Values estimated by a neural network for real and hypothetical materials

| Crystal | Space group | Functional | Highest polar longitudinal frequency [cm-1] |
|---|---|---|---|
| As2CoO3(SO4) | Pbcm, #57 | ML-r²SCAN+U+rVV10 and HSE06 | 1231 |
| In6As2PRhSe7 | P1 | ML-r²SCAN+rVV10 and r²SCAN | 369 |
| Cs2PaV3Ga2O14 | P-1, #2 | ML-r²SCAN+U and HSE06 | 1006 |
| AgInSeS | I212121, #24 | ML-r²SCAN and r²SCAN+rVV10 | 319 |
| Al2Cr3Ge3S12 | P21/c, #14 | ML-r²SCAN+rVV10 and r²SCAN | 458 |
| monoclinic gadolinium oxyorthosilicate | - | ML-r2SCAN | 1058 |
| PS | R3m, #160 | ML-r²SCAN+rVV10 and r²SCAN | 534 |
| La(SiAs2)Cl | P21/m, #11 | ML-r2SCAN | 461 |
| BaP4Po2 | Pnma, #62 | ML-r²SCAN and r²SCAN+rVV10 | 445 |
| Sc6TeO12 | R-3, #148 | ML-r2SCAN | 777 |
| Ag2AsPS4 | P1, #1 | ML-r²SCAN and r²SCAN+rVV10 | 492 |
| Sn3(P2O7)2 | C2/m, #12 | ML-r²SCAN and r²SCAN+rVV10 | 1280 |
| Ba2BeTe3 | P-3m1, #164 | ML-r²SCAN and r²SCAN+rVV10 | 437 |
| CuGeON | Pmc21, #26 | ML-r2SCAN | 939 |
| AgHfSi2O6 | C2/c, #15 | ML-r²SCAN+U and HSE06 | 1156 |
| Cs3NbSe4 | Pnma, #62 | ML-r²SCAN+rVV10 and r²SCAN | 335 |